Q: What does ML-r2SCAN with HSE06 band edges give for a fluorine vacancy defect (Vac(F)) in BaF8Pb3 (Pm-3m, cubic) (remark: further charges may be stable)?
A: The transition level above valence band (0/-1) is 4.9 eV.

Task: estimate the ML-r2SCAN meta-GGA result for BC2As (I-42d).
Answer: static dielectric constant 11

Q: What does ML-r2SCAN meta-GGA give for the (011) surface of TlGa2N3 (Cmc21)?
A: The ionization energy is 5.6 eV.

Task: estimate the ML-HSE06 + spin-orbit coupling result for AlP0.8125Sb0.1875/In0.6875Ga0.3125As0.375P0.625 on GaAs(110) (remark: this method failed a lab check).
Answer: electron barrier from the first layer into the second 0.0 eV